Task: estimate the ML model of a dielectric-dependent hybrid + spin-orbit coupling result for the β-Al0.75In0.5Ga0.75O3/β-Al1.5In0.25Ga0.25O3 interface on β-Al1.25Ga0.75O3(−201) (remark: this method failed a lab check).
Answer: band offset CBM(β-Al1.5In0.25Ga0.25O3) − CBM(β-Al0.75In0.5Ga0.75O3) 0.92 eV

Q: What does an ML model of a dielectric-dependent hybrid + spin-orbit coupling give for K0.5Na0.5TaO3/BaTi0.25Ge0.75O3 on KTa0.75Nb0.25O3(001) (remark: this method failed a lab check)?
A: The band offset CBM(BaTi0.25Ge0.75O3) − CBM(K0.5Na0.5TaO3) is -0.35 eV.

Q: What does an ML model of a dielectric-dependent hybrid + spin-orbit coupling give for La0.5Y0.5Al0.5Sc0.5O3/LaAl0.25Lu0.75O3 on BaZrO3(001) (remark: this method failed a lab check)?
A: The band offset CBM(LaAl0.25Lu0.75O3) − CBM(La0.5Y0.5Al0.5Sc0.5O3) is 0.59 eV.

Task: estimate the ML model of a dielectric-dependent hybrid + spin-orbit coupling result for the LaLuO3/SrHfO3 interface on LaScO3(001) (remark: this method failed a lab check).
Answer: band offset CBM(SrHfO3) − CBM(LaLuO3) -1.11 eV

Q: What does an ML model of a dielectric-dependent hybrid + spin-orbit coupling give for the BaHfxTi1−xO3 (x = 0.25)/BaSnO3 interface on SrZr0.25Sn0.75O3(001) (remark: this method failed a lab check)?
A: The band offset CBM(BaSnO3) − CBM(BaHf0.25Ti0.75O3) is -0.63 eV.

Task: estimate the ML model of a dielectric-dependent hybrid + spin-orbit coupling result for the β-(AlxGa1−x)2O3 (x = 0.375)/β-Al0.25In0.25Ga1.5O3 interface on β-Al1.25Ga0.75O3(001) (remark: this method failed a lab check).
Answer: band offset CBM(β-Al0.25In0.25Ga1.5O3) − CBM(β-Al0.75Ga1.25O3) -0.77 eV

Q: What does an ML model of a dielectric-dependent hybrid + spin-orbit coupling give for the KTaO3/PbZrO3 interface on GdScO3(001) (remark: this method failed a lab check)?
A: The band offset CBM(PbZrO3) − CBM(KTaO3) is 0.48 eV.

Task: estimate the ML model of a dielectric-dependent hybrid + spin-orbit coupling result for the PbZrxSn1−xO3 (x = 0.25)/SrHfO3 interface on PbZr0.25Sn0.75O3(001) (remark: this method failed a lab check).
Answer: band offset CBM(SrHfO3) − CBM(PbZr0.25Sn0.75O3) 1.74 eV

Task: estimate the ML model of a dielectric-dependent hybrid + spin-orbit coupling result for the β-AlGaO3/β-Al0.25In0.5Ga1.25O3 interface on β-Ga2O3(−201) (remark: this method failed a lab check).
Answer: band offset CBM(β-Al0.25In0.5Ga1.25O3) − CBM(β-AlGaO3) -0.89 eV

Q: What does an ML model of a dielectric-dependent hybrid + spin-orbit coupling give for K0.5Ag0.5SbO3/La0.5Bi0.5Al0.25Sc0.75O3 on KTaO3(001) (remark: this method failed a lab check)?
A: The band offset CBM(La0.5Bi0.5Al0.25Sc0.75O3) − CBM(K0.5Ag0.5SbO3) is 3.10 eV.

Task: estimate the ML model of a dielectric-dependent hybrid + spin-orbit coupling result for the PbHfO3/SrZrO3 interface on Sr0.5Ca0.5ZrO3(001) (remark: this method failed a lab check).
Answer: band offset CBM(SrZrO3) − CBM(PbHfO3) 1.43 eV

Task: estimate the ML model of a dielectric-dependent hybrid + spin-orbit coupling result for the AgTaxNb1−xO3 (x = 0.5)/CaSnO3 interface on KNb0.5Sb0.5O3(001) (remark: this method failed a lab check).
Answer: band offset CBM(CaSnO3) − CBM(AgTa0.5Nb0.5O3) 0.75 eV